Estimates, from a fitted model

ML-estimated Debye temperature θ_D [K]:
Mn3Pr | 270
Ag(InSe)2 | 180
CrH3 | 650
Eu0.88Nb0.12C | 280
Sr2Mn2MgAs2O2 | 280
cubic Ca3Fe2Ti3O12 (Ia-3d, cubic) | 630
HfNbVC3 | 660
Ba0.42Ni4Sb8.07Sn3.93 | 270